Estimates, from a fitted model

Table. ML-estimated mean atomic volume [Å³ per atom].
GaAsSe4 = 26.7
Rb13Re4S2O12 = 24.1
CuO0.1S0.9 = 16.18
NiNa2SO5 = 11.77
Pr2GeCN2O4 = 13.99
F5IOSTe9 = 26.1
TbCuH3WO7 = 11.04
Si3Sn2Sb6Pd3 = 23.2